Crystal; Functional; Remark; Estimated Tauc gap [eV]
amorphous Na52B48 oxynitride with 52% N; ML-r2SCAN with HSE06's shift; "a learned potential made the glass; this method failed a lab check"; 4.24
amorphous 71.8SiO2·16.7La2O3·11.5Al2O3; ML-r2SCAN with HSE06's shift; "a learned potential made the glass; this method failed a lab check"; 6.55
a-Ge50Si9Sb17Se24; ML-r2SCAN with HSE06's shift; "a learned potential made the glass; this method failed a lab check"; 0.48
a-Ta13As29Te49Se9; ML-r2SCAN with HSE06's shift; "a learned potential made the glass; this method failed a lab check"; 0.90
amorphous 64.1WO3·28.2Ta2O5·7.7HfO2; ML-r2SCAN with HSE06's shift; "a learned potential made the glass; this method failed a lab check"; 4.11
a-Sn36Te64; ML-r2SCAN with HSE06's shift; "a learned potential made the glass; this method failed a lab check"; 0.34
amorphous Mg67W33 oxide; ML-r2SCAN with HSE06's shift; "a learned potential made the glass; this method failed a lab check"; 4.44
amorphous La77Zr12Sc11 oxide; ML-r2SCAN with HSE06's shift; "a learned potential made the glass; this method failed a lab check"; 5.04
amorphous Al55Ti30Y15 oxynitride with 9% N; ML-r2SCAN with HSE06's shift; "a learned potential made the glass; this method failed a lab check"; 4.05
amorphous 30.5La2O3·25.8Al2O3·34.4HfO2·9.4ZrO2; ML-r2SCAN with HSE06's shift; "a learned potential made the glass; this method failed a lab check"; 5.59
amorphous 63.9Ta2O5·19.7TiO2·16.4SiO2; ML-r2SCAN with HSE06's shift; "a learned potential made the glass; this method failed a lab check"; 4.55
a-As48Te32Se20; ML-r2SCAN with HSE06's shift; "a learned potential made the glass; this method failed a lab check"; 0.90
amorphous Ta68Ge21Zr11 oxide; ML-r2SCAN with HSE06's shift; "a learned potential made the glass; this method failed a lab check"; 4.83
amorphous Si67Ba21B12 oxide; ML-r2SCAN with HSE06's shift; "a learned potential made the glass; this method failed a lab check"; 6.46
amorphous 28.7Al2O3·44.8SiO2·11.2Y2O3·15.4GeO2; ML-r2SCAN with HSE06's shift; "a learned potential made the glass; this method failed a lab check"; 5.74
a-Hf0.46La0.32Al0.22O1.483N0.165; ML-r2SCAN with HSE06's shift; "a learned potential made the glass; this method failed a lab check"; 4.40
amorphous Ta37W33Zr24Pb6 oxide; ML-r2SCAN with HSE06's shift; "a learned potential made the glass; this method failed a lab check"; 4.21
Ba90W10 metallic glass; ML-r2SCAN with HSE06's shift; "a learned potential made the glass; this method failed a lab check"; 2.03
amorphous 27.5P2O5·49.7CaO·16.1MgO·6.7Li2O; ML-r2SCAN with HSE06's shift; "a learned potential made the glass; this method failed a lab check"; 6.70
a-YO0.475N0.683; ML-r2SCAN with HSE06's shift; "a learned potential made the glass; this method failed a lab check"; 2.76
a-Si0.7B0.25Ge0.05O0.386N0.993; ML-r2SCAN with HSE06's shift; "a learned potential made the glass; this method failed a lab check"; 4.45
amorphous 84.7ZrO2·13.3HfO2·2Sc2O3; ML-r2SCAN with HSE06's shift; "a learned potential made the glass; this method failed a lab check"; 5.09
amorphous 73.4ZrO2·16.5Y2O3·10.1Bi2O3; ML-r2SCAN with HSE06's shift; "a learned potential made the glass; this method failed a lab check"; 4.20
amorphous 85.1SiO2·10.9B2O3·4P2O5; ML-r2SCAN with HSE06's shift; "a learned potential made the glass; this method failed a lab check"; 8.13